Output of a DFT surrogate for possibly hypothetical materials:

* FeTi₃O₈ (011) surface (Immm), from the bulk band edges: ML-DFT-r2SCAN ionization energy 7.4 eV
* Sr₂La₂Cr₃MoO₁₂ (111) surface (C2/m), from the bulk band edges: ML-r2SCAN+U ionization energy 4.3 eV
* Sr₂ZnSeO₆ (0001) surface (R-3m), from the bulk band edges: ML-DFT-r2SCAN ionization energy 4.8 eV
* BaY₄Mg₂Al₂N₆O₃ (010) surface (Pca2₁), from the bulk band edges: ML-DFT-r2SCAN ionization energy 2.5 eV